Formula, Symmetry, Functional, −Re(ε)/Im(ε) at a wavelength of 633 nm
In₄Zr₃ intermetallic, No. 139, ML-r2SCAN, 0.02
Cu₂AuIn₄ intermetallic, No. 166, ML-r2SCAN, 0.94
TiB₂W₃Mn₆, No. 65, ML-r2SCAN, 0.00
Sc₄Mg₅Zr₄ intermetallic, No. 87, ML-r2SCAN, 0.33
Y₂Cu₂Sr intermetallic, No. 15, ML-r2SCAN, 0.62
barium iridium boride (BaIr₆B₄), No. 191, ML-r2SCAN, 0.03
Mg₂Ir₃Ni intermetallic, No. 65, ML-r2SCAN, 0.46
calcium copper germanide (Ca₈Cu₂Ge), No. 12, ML-r2SCAN, 0.62
yttrium nickel silicide (Y₃Ni₄Si₄), No. 71, ML-r2SCAN, 0.17
Au₅Zn₂Ga₂ intermetallic, No. 12, ML-r2SCAN, 1.06
BaIrInGa₂ intermetallic, No. 44, ML-r2SCAN, 0.44
La3Ag3Al2, Pmm2, ML-r2SCAN, 0.32